Properties predicted by machine learning for known or invented materials (not calculations).

a-SiTaON (28.9 at.% Si, 4.7 at.% Ta, 60.5 at.% O and 6 at.% N) by ML-r²SCAN (remark: a learned potential made the glass) → E_form -2.70 eV atom⁻¹
amorphous Ge32Ga9Se48Te11 by ML-r2SCAN+D3 (remark: a learned potential made the glass) → E_form -0.21 eV atom⁻¹
amorphous Al43Ti41Ta16 oxynitride with 34% N by ML-r²SCAN (remark: a learned potential made the glass) → E_form -2.30 eV atom⁻¹
amorphous Sr53Al37As10 oxide by ML-r²SCAN (remark: a learned potential made the glass) → E_form -3.06 eV atom⁻¹
amorphous aluminum lanthanum silicon tantalum oxide (La/(Al+La+Si+Ta) = 0.42, Si/(Al+La+Si+Ta) = 0.08, Ta/(Al+La+Si+Ta) = 0.04) by ML-r²SCAN (remark: a learned potential made the glass) → E_form -3.39 eV atom⁻¹
a-SiScAlON (21.9 at.% Si, 14 at.% Sc, 1.9 at.% Al, 51.7 at.% O and 10.6 at.% N) by ML-r²SCAN (remark: a learned potential made the glass) → E_form -2.84 eV atom⁻¹
amorphous aluminum silicon magnesium oxide (Al0.79Si0.15Mg0.06O1.545) by ML-r²SCAN (remark: a learned potential made the glass) → E_form -3.07 eV atom⁻¹
amorphous silicon scandium oxide (Sc/(Si+Sc) = 0.38) by ML-r²SCAN (remark: a learned potential made the glass) → E_form -3.17 eV atom⁻¹
amorphous Sb32As20S32Se16 by ML-r2SCAN+D3 (remark: a learned potential made the glass) → E_form -0.11 eV atom⁻¹
amorphous As74Ta17Y9 oxynitride with 11% N by ML-r²SCAN (remark: a learned potential made the glass) → E_form -2.06 eV atom⁻¹
a-S-Ge-As (15 at.% Ge and 14 at.% As, balance S) by ML-r2SCAN+D3 (remark: a learned potential made the glass) → E_form -0.13 eV atom⁻¹
a-S-Te-Ge (20 at.% Te and 12 at.% Ge, balance S) by ML-r2SCAN+D3 (remark: a learned potential made the glass) → E_form -0.02 eV atom⁻¹